Estimates for ideal, clean interfaces

[ML-r²SCAN+rVV10] Fe(110)/Ta₂O₅(110) interface (remark: this method failed a lab check: a work of adhesion's change between two substrates): work of separation = 1.4 J/m²
[ML-r²SCAN+rVV10] orthorhombic CaAg(001) on top of cubic ZrB₁₂(100): work of separation = 2.3 J/m²
[ML-r²SCAN+rVV10] hexagonal CuS(0001) on top of tetragonal TaO₂(100): work of separation = 0.6 J/m²
[ML-r²SCAN+rVV10] antiperovskite Ti₃AlN(100) on top of hexagonal Hf(0001): work of separation = 3.7 J/m²